Al2Ga4H9N9 (#182) by ML-r²SCAN → low-frequency dielectric constant 7.0
Sc3WO6 (#146) by ML-r²SCAN+U and HSE06 → low-frequency dielectric constant 16.0
Ga2TeS5 (P1) by ML-r²SCAN and r²SCAN+rVV10 → low-frequency dielectric constant 13.3
Sr9Ta2Ge4As8P4 (#15) by ML-r²SCAN → low-frequency dielectric constant 16.4